Estimates for ideal, clean interfaces

Task: estimate the ML-estimated r2SCAN+rVV10 result for oP₁₀-CrB₄(101)/monoclinic ZrSe₃(001) (remark: this method failed a lab check: work of separation).
Answer: work of separation 0.7 J/m²